The following values are all machine-learning estimates of the named functional's results, rather than calculations or measurements. Some random noise has been added.

The ML-predicted r2SCAN functional places the best-site segregation energy for a substitutional P atom at the interface that Ge(111) forms with TiCu2Al (relaxed from COD 1541231) (remark: an idealized interface) at -1.8 eV.
Within the ML-predicted r2SCAN+rVV10 approximation, the interfacial work of separation for Ti(0001) on fluorite-type CaF2(111) with F at a dose of 5.6e14 cm^-2 trapped beneath the film (remark: this method failed a lab check: a work of adhesion's change between two substrates) takes the value about 0.86 J/m2.
The ML-predicted HSE06 prediction for the defect binding energy (pair and separate parts all uncharged, positive means bound) of Ag at a site normally held by Si with an empty C lattice site as its nearest neighbour in 3C-SiC is 4.8 eV.
If ML-predicted r2SCAN is used for the W(110)/TaN(10-10) (tungsten carbide structure) stack with an amount of P equivalent to 1.00 ML between the layers (remark: not checked against measurements), the resulting relaxed separation work (lower of the values for leaving the impurity on the film or on the substrate) is 0.05 J/m².
As for NiAl(110) on TiB(101) (FeB structure) with H at a dose of 5.8e14 cm^-2 trapped beneath the film (remark: this method has passed no lab check, and failed one on pairs that react), the work of separation with ML-predicted r2SCAN+rVV10 comes out at about 1.99 J/m2.
Next is As on the Si sublattice in the first coordination shell of Mn on the Si sublattice in orthorhombic Si2N2O, where ML-predicted HSE06 puts the neutral-pair binding energy at 5.2 eV.
Going by ML-predicted HSE06, the binding energy for the nearest-neighbour configuration of interstitial Ag and Re substituting for Si in SiGe, ordered as zinc blende (the real alloy is random) (remark: all defects neutral) should be about 1.6 eV.
We report the ML-predicted r2SCAN+rVV10 relaxed work of separation for a layer of La(111) on a substrate of B-ended ZrB2(0001) (aluminium diboride structure) with Cr at a coverage of 0.57 ML sandwiched between them (remark: this method has passed no lab check, and failed one on pairs that react) as about 5.0 J/m2.
For an interface holding B at 8.8 atoms per nm² between Pd(111) and tetragonal zirconia-type ZrO2(101) (remark: this method failed a lab check: a work of adhesion's change between two substrates), we find the ML-predicted r2SCAN+rVV10 relaxed work of separation (impurity left on the energetically preferred surface) to be about 1.24 J/m2.
For an extra S atom between lattice sites at the boundary between SiGe(001) and a film of TiN (remark: an idealized interface), the dopant segregation energy (positive if the dopant prefers the semiconductor interior to every interface site) at the ML-predicted r2SCAN level of theory is -4.64 eV.
The short answer is that the ML-predicted r2SCAN dopant segregation energy for Sc at an interstitial site placed at the La-on-Si(111) interface (remark: an idealized interface) is -1.9 eV.
The ML-predicted r2SCAN prediction for the dopant segregation energy (best interface site relative to the semiconductor interior, negative if the interface is preferred) of C occupying one Ge site at the plane of contact between alpha-FeSi2 and Ge(001) (remark: an idealized interface) is about -1.2 eV.
With exchange and correlation described by ML-predicted r2SCAN, the work of separation for the Sb(0001)/fluorite-type SrF2(111) stack with a sheet density of 7.0e14 Cr atoms per cm² between the layers (remark: not checked against measurements) is 0.56 J/m².
